Surrogate-model predictions

Compound  Symmetry  System  Functional  Binding energy E_b (positive = bound) for Ba_Zr (q = -2) + Sb_Zr (q = +1) -> (Ba_Zr-Sb_Zr) (q = -1) [eV]
monoclinic ZrO2  P21/c  Ba on Zr's site next to Sb on Zr's site  ML-estimated HSE  0.74